Estimated by a model fitted to DFT

estimated r2SCAN+rVV10 gives hexagonal Pt2Ge(10-10) on a cubic AuZn(110) substrate a W_sep of 2.7 J/m2.
estimated r2SCAN+rVV10 predicts that C11b TaNi2(001) on a rhombohedral Sb(0001) substrate has a W_sep of 1.9 J/m2.
estimated r2SCAN+rVV10 predicts that cubic CoSi2(111) on a tetragonal MoO2(101) substrate has a W_sep of 2.1 J/m2.
estimated r2SCAN+rVV10 gives cubic LaRh2(111) on an α-Tl(10-11) substrate a W_sep of 2 J/m2.
estimated r2SCAN+rVV10 predicts that tetragonal Fe2B(001) on a hexagonal Ti(0001) substrate has a W_sep of 5.6 J/m2.
estimated r2SCAN+rVV10 gives P4/mmm TiAl(101) on P-3m1 SrMg2N2(0001) (remark: this method failed a lab check: work of separation) a W_sep of 1.8 J/m2.
estimated r2SCAN+rVV10 predicts that Hf(0001) in contact with TiSi2(111) (C49 structure) (remark: this method has passed no lab check, and failed one on pairs that react) has a W_sep of 3.8 J/m2.
estimated r2SCAN+rVV10 predicts that trigonal TiTe2(0001) on a tetragonal Dy2O2Te(101) substrate (remark: this method failed a lab check: work of separation) has a W_sep of 0.4 J/m2.
estimated r2SCAN+rVV10 gives Ni(111) in contact with Li3PO4(010) (lithiophosphate structure) (remark: this method failed a lab check: a work of adhesion's change between two substrates) a W_sep of 0.8 J/m2.
estimated r2SCAN+rVV10 predicts that cubic Mo3Ge(100) on a tetragonal AgTaF6(001) substrate (remark: this method failed a lab check: work of separation) has a W_sep of 1.6 J/m2.
estimated r2SCAN+rVV10 gives hcp Er(10-10) on a bixbyite Dy2O3(110) substrate (remark: this method failed a lab check: work of separation) a W_sep of 2.4 J/m2.
estimated r2SCAN+rVV10 predicts that fcc Cu(100) on an orthorhombic Ca2Si(011) substrate (remark: this method failed a lab check: work of separation) has a W_sep of 1.9 J/m2.
estimated r2SCAN+rVV10 gives tetragonal WSi2(001) on an ε-Ni3N(0001) substrate a W_sep of 5 J/m2.
estimated r2SCAN+rVV10 predicts that I4/mmm Ca2ZnN2(001) on R-3m LiCoO2(10-14) has a W_sep of 1 J/m2.
estimated r2SCAN+rVV10 predicts that cubic YPt3(100) on a H-phase Ti2AlN(0001) substrate has a W_sep of 5.8 J/m2.
estimated r2SCAN+rVV10 predicts that antifluorite Ir2P(111) on a B1 HoN(100) substrate (remark: this method failed a lab check: work of separation) has a W_sep of 2.4 J/m2.
estimated r2SCAN+rVV10 predicts that TiAl(101) in contact with Ni2Si(101) (Co2Si structure) (remark: this method has passed no lab check, and failed one on pairs that react) has a W_sep of 3.8 J/m2.
estimated r2SCAN+rVV10 gives cubic SiC2N4(100) on a chalcopyrite AgAlTe2(101) substrate a W_sep of 1 J/m2.
estimated r2SCAN+rVV10 gives hexagonal Ru(0001) on a tetragonal Nb3Si2(110) substrate a W_sep of 5 J/m2.
estimated r2SCAN+rVV10 predicts that Rh(001) in contact with CeO2(111) (fluorite structure) (remark: this method failed a lab check: a work of adhesion's change between two substrates) has a W_sep of 1.9 J/m2.
estimated r2SCAN+rVV10 predicts that orthorhombic CoGe2(110) on a fcc Cu(111) substrate has a W_sep of 2.8 J/m2.
estimated r2SCAN+rVV10 predicts that rhombohedral Al2O3(01-12) on a rhombohedral NiTiO3(10-11) substrate has a W_sep of 1.6 J/m2.
estimated r2SCAN+rVV10 gives Pm-3m ZrIr3(100) on P63/mmc Ta2GaC(0001) a W_sep of 6.9 J/m2.
estimated r2SCAN+rVV10 predicts that Fm-3m Pb(100) on R-3m CuInO2(01-12) (remark: this method failed a lab check: work of separation) has a W_sep of 0.7 J/m2.